Estimates for ideal, clean interfaces

Within ML-estimated r2SCAN+rVV10, orthorhombic W2C(101) on orthorhombic V6Si5(011) is found to have a W_sep of 4.67 J m⁻².
C2/m Ti8Se3(20-1) on P-1 Fe3Al2Si3(001) was studied in ML-estimated r2SCAN+rVV10 (remark: this method failed a lab check: work of separation), where its W_sep equals 3.93 J m⁻².